Output of a DFT surrogate for possibly hypothetical materials (not first-principles results).

Formula & Symmetry & Functional & Incompressibility [GPa] \\
\hline
MgBe2Cd2Rh5 & No. 123 & ML-r²SCAN & 164 \\
Cs6GaSb3 & No. 11 & ML-r²SCAN+rVV10 & 15.3 \\
RhPdAl5 & P4/mmm & ML-r²SCAN & 131 \\
V3Rh2O9 & No. 129 & ML-r²SCAN & 240 \\